Machine-learning estimates, not calculations

At the estimated r²SCAN+rVV10 level, P63/mmc Os(0001) on Cmc21 Ag2GeS3(100) (remark: this method failed a lab check: work of separation) shows a W_sep of 2.14 J m⁻².

According to estimated r²SCAN+rVV10, Fm-3m YSe(100) on Cmc21 Sr2Nb2O7(010) (remark: this method failed a lab check: work of separation) has a W_sep of 1.29 J m⁻².